Approximate values: calculated results with some random noise added.

Question: For B in a void of the film (site 2, with 3 Ti, 2 Ge and 4 Si as neighbours) at a contact of amorphous Ti0.50(Si,Ge)0.50 on Si0.5Ge0.5, sample 16, what is the electron Schottky barrier shift ΔφBn in approximate HSE06 + spin-orbit coupling? Answer: -0.09 eV.
The short answer is that the approximate HSE06 + spin-orbit coupling electron Schottky barrier shift ΔφBn for arsenic incorporated interstitially in an amorphous Ti0.62(Si,Ge)0.38 film contacting Si0.5Ge0.5 (site 1 of sample 4, with 4 titanium, 2 germanium and 1 silicon neighbors) is about 0.10 eV.
For the electron Schottky barrier shift ΔφBn for Sn substituting for Ge in plane 3 of the Si0.5Ge0.5/amorphous Ni0.50(Si,Ge)0.50 interface (site 4, coordinated by 4 Si, sample 2), the approximate r²SCAN (VASP, unrelaxed, spin orbit: False) value is about 0.1 eV.
Question: For a-Ti0.50Si0.50/Si contact sample 23 with interstitial Sb in the film (site 1, neighbors: 4 Ti, 5 Si), what is the electron Schottky barrier shift ΔφBn in approximate r²SCAN (Ansatz, unrelaxed, spin orbit: False)? Answer: -0.2 eV.
According to approximate r²SCAN (VASP, relaxed), the electron Schottky barrier shift ΔφBn for the boron impurity occupying silicon site 1 in plane 3, surrounded by 4 Si, at an amorphous Ti0.50Si0.50 contact on silicon (wide sample 1) equals about 0.12 eV.
Using approximate HSE06 + spin-orbit coupling, we find that the electron Schottky barrier shift ΔφBn for Sb for Si in plane 2 (site 3, with 2 Ti and 4 Si as neighbours) at a contact of amorphous Ti0.50Si0.50 on Si, sample 14 is about 0.0 eV.
Approximate r²SCAN (VASP, relaxed) predicts the electron Schottky barrier shift ΔφBn for the Si/amorphous Co0.50Si0.50 interface (sample 1) with P in place of Si at site 2 of layer 2 (neighboring atoms: 1 Co and 4 Si) to be -0.11 eV.
As for As for Si in plane 1 (site 3, with 6 Ti and 2 Si as neighbours) at a contact of amorphous Ti0.50Si0.50 on Si, sample 11, the electron Schottky barrier shift ΔφBn with approximate HSE06 + spin-orbit coupling comes out at about -0.1 eV.
Method: approximate r²SCAN (VASP, relaxed); property: electron Schottky barrier shift ΔφBn; structure: the sulfur dopant replacing silicon at site 1 of plane 1, next to 3 Ti, 2 Ge and 1 Si atoms, at the interface between Si0.5Ge0.5 and amorphous Ti0.50(Si,Ge)0.50 (sample 2); value: about 0.1 eV.
If approximate HSE06 (VASP, unrelaxed) is used for the Si/amorphous Ti0.50Si0.50 interface (sample 7) with P in place of Si at site 3 of layer 1 (neighboring atoms: 4 Ti and 2 Si), the resulting electron Schottky barrier shift ΔφBn is about -0.2 eV.
When As_Si at the a-Co0.50Si0.50/Si contact (plane 4, site 1, 4 Si neighbours, sample 1) is treated with approximate r²SCAN (VASP, unrelaxed, cells: 2, k points: 3, spin: False), the electron Schottky barrier shift ΔφBn is about -0.44 eV.
The approximate r²SCAN (VASP, relaxed) electron Schottky barrier shift ΔφBn for the Si/amorphous Ti0.50Si0.50 interface (sample 7) with Sb in place of Si at site 1 of layer 1 (neighboring atoms: 3 Ti and 3 Si) is -0.11 eV.
The electron Schottky barrier shift ΔφBn obtained with approximate r²SCAN (VASP, relaxed, k points: 4) for As_Si at the a-Ti0.50Si0.50/Si contact (plane 5, site 1, 4 Si neighbours, sample 3) is about -0.3 eV.
For the S-for-Si substitution in layer 1 of wide a-Ti0.50Si0.50/Si interface sample 4 (site 7, NN: 4 Ti + 3 Si), the electron Schottky barrier shift ΔφBn at the approximate r²SCAN (VASP, unrelaxed) level of theory is about -0.1 eV.
Checked the approximate r²SCAN (VASP, unrelaxed, k points: 4) electron Schottky barrier shift ΔφBn for the boron dopant replacing germanium at site 3 of atomic plane 5 (coordinated by 1 Ge and 3 Si) at the interface between Si0.5Ge0.5 and amorphous Ti0.50(Si,Ge)0.50, sample 4 and got 0.7 eV.
